Estimated by a model fitted to DFT

Task: estimate the ML-predicted r²SCAN+rVV10 result for bcc Nb(110) on a tetragonal SrNb4O6(001) substrate.
Answer: work of separation 2.08 J/m²

Q: What does ML-predicted r²SCAN+rVV10 give for hexagonal TaB2(0001) on an orthorhombic NiSi(001) substrate?
A: The work of separation is 4.37 J/m².

Task: estimate the ML-predicted r²SCAN+rVV10 result for tetragonal Nb5Te4(110) on a trigonal GeO2(10-10) substrate (remark: this method failed a lab check: work of separation).
Answer: work of separation 1.53 J/m²

Task: estimate the ML-predicted r²SCAN+rVV10 result for cubic LaMg(110) on a tetragonal SnO2(100) substrate (remark: this method failed a lab check: work of separation).
Answer: work of separation 4.93 J/m²

Task: estimate the ML-predicted r²SCAN+rVV10 result for cubic ScAl3(100) on a cubic NiAl(110) substrate.
Answer: work of separation 2.84 J/m²

Q: What does ML-predicted r²SCAN+rVV10 give for Cmcm ZrSi(010) on I4mm Pb2ZrTiO6(110) [perovskite (100)] (remark: this method failed a lab check: work of separation)?
A: The work of separation is 1.15 J/m².

Task: estimate the ML-predicted r²SCAN+rVV10 result for orthorhombic CaSO4(010) on an orthorhombic Ag2GeO3(001) substrate.
Answer: work of separation 0.6 J/m²

Task: estimate the ML-predicted r²SCAN+rVV10 result for PbFCl-type BaHCl(001) on a tetragonal AgInS2(101) substrate.
Answer: work of separation 0.32 J/m²

Task: estimate the ML-predicted r²SCAN+rVV10 result for tetragonal Ti5Se4(110) on a tetragonal ZrH2(101) substrate.
Answer: work of separation 1.23 J/m²

Task: estimate the ML-predicted r²SCAN+rVV10 result for R-3 TiNb3O6(10-11) on Fm-3m NaCl(110).
Answer: work of separation 0.78 J/m²

Task: estimate the ML-predicted r²SCAN+rVV10 result for hexagonal Ni3N(0001) on a trigonal Sm2O2S(0001) substrate (remark: this method failed a lab check: work of separation).
Answer: work of separation 1.84 J/m²

Q: What does ML-predicted r²SCAN+rVV10 give for tetragonal VNi3(001) on a cubic SrO(100) substrate (remark: this method failed a lab check: work of separation)?
A: The work of separation is 2.2 J/m².

Task: estimate the ML-predicted r²SCAN+rVV10 result for hexagonal Sr(0001) on a cubic TiIr3(111) substrate.
Answer: work of separation 2.64 J/m²

Task: estimate the ML-predicted r²SCAN+rVV10 result for cubic Laves phase HfMo2(111) on a rhombohedral Sb2TeSe2(0001) substrate (remark: this method failed a lab check: work of separation).
Answer: work of separation 3.14 J/m²

Q: What does ML-predicted r²SCAN+rVV10 give for rhombohedral Ca2Pt3O8(0001) on a hexagonal Ba4Ta2O9(0001) substrate?
A: The work of separation is 1.29 J/m².

Q: What does ML-predicted r²SCAN+rVV10 give for β-PbF2(110) on a cubic CoO(100) substrate?
A: The work of separation is 0.84 J/m².